Properties predicted by machine learning for known or invented materials.

ML-r²SCAN+rVV10 run on tetragonal Rb2CeSe2F2 (space group I4/mmm) finished: hole eff. mass = 1.47 m_e
ML-r²SCAN+rVV10 run on δ-MoN-type MoN(10−10)/NiAl(110) interface (remark: this method failed a lab check) finished: reversible work per unit area to separate the interface into two free surfaces = 2.35 J/m^2
ML-r²SCAN+rVV10 run on CaGdMg2 (space group P4/mmm), (100) surface finished: surface energy per unit area = 0.92 J/m^2
an ML model of the study of adsorption in HSE06+D4 (starting from r²SCAN's structures) run on tetragonal TaV4C5(112) surface (space group I4/m) finished: ΔE_ads of O (HSE06-D4) = -0.23 eV
ML-HSE06, on the structure from r²SCAN+D4 run on AuBrF2 (space group Pca21) finished: high-frequency dielectric constant (HSE06) = 3.72
ML-r²SCAN+rVV10 with HSE06 band edges run on Ir(111)/single-layer SnSe2 contact (remark: this method failed a lab check) finished: n-type SBH = 0.11 eV
ML-r2SCAN meta-GGA run on cubic LaYTaAg (space group Pm-3m) finished: compression modulus = 67 GPa
ML-r2SCAN meta-GGA run on monoclinic BaSr2Ca4Sn2Pb3Se12 (space group C2/c) finished: rigidity modulus = 28.3 GPa
ML-r²SCAN with HSE06 band edges run on rhombohedral ordered FrNaMg0.5Cd0.5O4 (space group R32), point defect V_O (remark: further charges may be stable) finished: donor level (0/+) above E_v = 0.72 eV
ML-r²SCAN+rVV10 run on Pm-3m HfIr3(111) on P42/mnm MoO2(101) (remark: this method failed a lab check) finished: work per unit area to separate the interface into two free surfaces = 3.49 J/m^2
ML-r²SCAN+rVV10 run on glassy molybdenum-boron-hydrogen (7 at.% Mo, 64 at.% B and 29 at.% H, mass density 1.911 g cm⁻³) (remark: a learned potential made the glass) finished: energy of formation ΔE_f = 0.07 eV/atom
ML-r2SCAN meta-GGA run on rhombohedral Zr2Ti3Rh (space group R-3m) finished: compression modulus = 130 GPa
ML-r2SCAN meta-GGA run on tetragonal Hf4AuCd2N2 (space group I-4m2) finished: rigidity modulus = 75 GPa
ML-r2SCAN meta-GGA run on monoclinic SrV2Sb2O12 (space group P21/c) finished: compression modulus = 56 GPa
ML-r²SCAN+rVV10 run on triclinic Ti2Te4As2Pd6Au5 (space group P-1) finished: compression modulus = 75 GPa
ML-r²SCAN+rVV10 run on trigonal AgY4Te2 (space group P3m1) finished: formation energy from the elements = -0.96 eV/atom